Estimated by a model fitted to DFT

Q: What does ML-hybrid DFT (HSE06) give for the lithium–sodium complex (Li_Ga–Na_Ga) in beta-gallium(III) oxide [C2/m, No. 12]?
A: The E_bind (Li_Ga⁻¹ + Na_Ga⁻¹ ⇌ (Li_Ga-Na_Ga)⁻², positive means attraction) is 0.88 eV.

Q: What does surrogate hybrid DFT (HSE06) give for O on N's site next to interstitial Co in Si2N2O [Cmc21]?
A: The E_bind (O_N⁺¹ + Co_i⁺¹ ⇌ (O_N-Co_i)⁺², positive means attraction) is -1.06 eV.

Task: estimate the estimated hybrid DFT (HSE06) result for the vacancy–hydrogen complex (V_O–H_i) in low quartz (silica).
Answer: E_bind (V_O⁺² + H_i⁺¹ ⇌ (V_O-H_i)⁺³, positive means attraction) -1.32 eV

Task: estimate the estimated hybrid DFT (HSE06) result for the chlorine–silicon complex (Cl_As–Si_As) in zinc-blende gallium arsenide [F-43m, No. 216].
Answer: E_bind (Fermi energy at mid-gap, positive means attraction) 0.58 eV

Q: What does ML-hybrid DFT (HSE06) give for the beryllium–lanthanum complex (Be_Zr–La_Zr) in baddeleyite (zirconium dioxide) (remark: shallow levels aren't counted)?
A: The (0/-1) acceptor level above the valence band is 1.01 eV.

Q: What does ML-hybrid DFT (HSE06) give for the cadmium–zinc complex (Cd_Ga–Zn_Ga) in hexagonal gallium nitride?
A: The E_bind (Cd_Ga⁺¹ + Zn_Ga⁰ ⇌ (Cd_Ga-Zn_Ga)⁺¹, positive means attraction) is 0.43 eV.

Q: What does ML-predicted hybrid DFT (HSE06) give for Re on Al's site next to Si on N's site in wurtzite AlN [P63mc] (remark: shallow levels aren't counted)?
A: The (-1/-2) double acceptor level above the valence band is 5.29 eV.

Task: estimate the ML-hybrid DFT (HSE06) result for the sodium–copper complex (Na_Hf–Cu_i) in monoclinic hafnia [P21/c, No. 14] (remark: shallow levels aren't counted).
Answer: (0/-1) acceptor level above the valence band 1.47 eV